At the ML-r2SCAN level, CuBe4AlO6 in P63/mmc shows a hole effective mass mp* of 3.9 m₀.
At the ML-r2SCAN, without spin-orbit coupling, averaged at 300 K, over all directions level, monoclinic Eu(SCN)₂ in C2/c shows a ⟨mh*⟩ of 25.1 m₀.
At the ML-r2SCAN+rVV10 level, orthorhombic ordered Hf₀.₅Zr₀.₅Tl₂Te₃ in Cmc2₁ shows a hole effective mass mp* of 0.50 m₀.
At the ML-HSE06 with spin-orbit coupling where it matters, averaged at 300 K, over all directions level, monoclinic Hg₃V₂O₆ in C2/m (carriers: holes) shows a HSE06 mean hole effective mass mh* of 0.51 m₀.
According to ML-r2SCAN+U, Ca8Ga2Re7MoO27 in P-1 has a hole effective mass mp* of 4.2 m₀.
At the ML-r2SCAN level, PbLi2(BO3)2 in Pccn shows a hole effective mass mp* of 3.3 m₀.
At the ML-r2SCAN level, tetragonal Rb₄Ba₃F₁₀ in I4/mmm shows a hole effective mass mp* of 5.1 m₀.
According to ML-r2SCAN, monoclinic Ba₂Sr₂Br₅N in C2/m has a hole effective mass mp* of 11.4 m₀.
According to ML-r2SCAN+rVV10, monoclinic P₇H₅AgN₂ in P2₁/c has a hole effective mass mp* of 1.98 m₀.
At the ML-r2SCAN level, monoclinic Al₂TiO₅ in C2/m shows a hole effective mass mp* of 3.06 m₀.
According to ML-r2SCAN, Mg4TlZn6CuS12 in R3 has a hole effective mass mp* of 2.12 m₀.
At the ML-r2SCAN+U level, Sc8CrGaFe2O18 in R3m shows a hole effective mass mp* of 11.4 m₀.
According to ML-r2SCAN, hexagonal Mg₃BeTe₄ in P6̄2m has a hole effective mass mp* of 0.81 m₀.
According to ML-r2SCAN+rVV10, Li2MgThS4 in I-42m has a hole effective mass mp* of 1.11 m₀.
At the ML-r2SCAN+U level, rhombohedral Ca₄ZnO₆ in R3̄c shows a hole effective mass mp* of 3.2 m₀.
According to ML-r2SCAN+rVV10, C10H6CuI4O4 in P21/c has a hole effective mass mp* of 7.2 m₀.
According to ML-r2SCAN+rVV10, Rb2CaGeSb2 in P-4m2 has a hole effective mass mp* of 2.16 m₀.
At the ML-r2SCAN+U+rVV10 level, orthorhombic Cs₂KCrCl₆ in Pccn shows a hole effective mass mp* of 7.9 m₀.
According to ML-r2SCAN+rVV10, K2GeUS4 in P2/m has a hole effective mass mp* of 1.79 m₀.
At the ML-r2SCAN, averaged at 300 K, over all directions level, K2Ra4YNbI2O16 in Fm-3m shows a ⟨mh*⟩ of 2.98 m₀.
At the ML-r2SCAN+rVV10 level, monoclinic C₁₀H₁₂BN₃O₂ in Pc shows a hole effective mass mp* of 6.2 m₀.
According to ML-r2SCAN+rVV10, monoclinic Ti₄WO₁₁ in P2₁/m has a hole effective mass mp* of 3.14 m₀.
According to ML-r2SCAN+rVV10, triclinic C₁₁H₁₂Cl₃N₂O₂PS in P1̄ has a hole effective mass mp* of 12.2 m₀.
At the ML-r2SCAN level, tetragonal ZnB₂S₄ in I4̄ shows a hole effective mass mp* of 0.95 m₀.
At the ML-r2SCAN+rVV10 level, RbAl(C2O4)2·2H2O in P6222 shows a hole effective mass mp* of 11.3 m₀.
At the ML-r2SCAN+rVV10 level, monoclinic KFrBeCl₄ in Cm shows a hole effective mass mp* of 3.3 m₀.
According to ML-r2SCAN+U+rVV10, CsMoH2I8 in P-1 has a hole effective mass mp* of 1.34 m₀.
At the ML-r2SCAN level, triclinic La₁₆Bi₁₆O₄₇S in P1 shows a hole effective mass mp* of 6.5 m₀.
At the ML-r2SCAN+rVV10 level, C4H6CuS3O5 in Pnma shows a hole effective mass mp* of 6.8 m₀.
At the ML-HSE06 with spin-orbit coupling where it matters, averaged at 300 K, over all directions level, tetragonal LiYMgWN₄ in I4̄ shows a HSE06 mean hole effective mass mh* of 1.69 m₀.
At the ML-r2SCAN+rVV10 level, rhombohedral K₂MnZr₃S₈ in R3m shows a hole effective mass mp* of 2.61 m₀.
According to ML-r2SCAN+rVV10, averaged at 300 K, rhombohedral Li₂SnS₃ in R3 has a ⟨mh*⟩ of 1.62 m₀.